Surrogate-model predictions

{"compound": "3C-SiC", "system": "single Mn interstitial and an interstitial Be atom on neighbouring sites", "method": "ML-HSE06", "remark": "shallow levels aren't counted", "E(+3/+2) − E_VBM [eV]": 0.6}
{"compound": "beta-Ga2O3", "system": "complex of lanthanum replacing a gallium atom and substitutional molybdenum on the gallium sublattice", "method": "surrogate HSE06", "remark": "shallow levels aren't counted", "(+2/+1) level measured from the valence band maximum [eV]": 2.04}
{"compound": "zinc-blende ZnSe", "system": "extra, interstitial oxygen atom beside molybdenum substituting for zinc", "method": "estimated HSE06", "remark": "shallow levels aren't counted", "(+1/0) level measured from the valence band maximum [eV]": 1.29}
{"compound": "fluorite CeO2", "system": "complex of the Cl_O substitutional defect and substitutional Sc on the Ce site at nearest-neighbour separation", "method": "surrogate HSE06", "pair binding energy (Cl_O(+1) + Sc_Ce(+2) → Cl_O–Sc_Ce(+3)) [eV]": 0.86}
{"compound": "hexagonal La2O3", "space_group": "P-3m1", "system": "nearest-neighbor pair of Cu in place of one La atom and an Al atom occupying a La site", "method": "surrogate HSE06", "remark": "shallow levels aren't counted", "position of the -1/-2 level above the VBM [eV]": 1.9}
{"compound": "bixbyite In2O3", "system": "Cu at an interstitial site adjacent to Ga on the In sublattice", "method": "ML-estimated HSE06", "remark": "shallow levels aren't counted", "energy of the +2/+1 transition above the valence band top [eV]": 1.56}
{"compound": "rock-salt MgO", "system": "C on O's site next to P on Mg's site", "method": "ML-estimated HSE06", "binding energy with pair and constituents neutral [eV]": 5.14}
{"compound": "C", "system": "Re interstitial in charge state +1, diamond-cubic", "method": "estimated r2SCAN", "migration enthalpy [eV]": 3.53}
{"compound": "alpha-quartz SiO2", "space_group": "P3221", "system": "first-neighbour pair formed by the S_O substitutional defect and a single Zn atom replacing Si", "method": "estimated HSE06", "remark": "shallow levels aren't counted", "0/-1 ionization level above the VBM [eV]": 3.44}
{"compound": "zinc-blende GaSb", "system": "B_Ga-Cu_Ga pair", "method": "surrogate HSE06", "remark": "shallow levels aren't counted", "-1/-2 level, VBM-referenced [eV]": 0.27}
{"compound": "rhombohedral LaAlO3", "system": "vacant lanthanum site paired with a copper atom at an interstitial site", "method": "ML-predicted HSE06", "remark": "shallow levels aren't counted", "+2/+1 ionization level above the VBM [eV]": 0.1}
{"compound": "wurtzite GaN", "system": "interstitial O next to the C_Ga substitutional defect", "method": "ML-estimated HSE06", "binding energy (Fermi level at the valence band's top) [eV]": 1.25}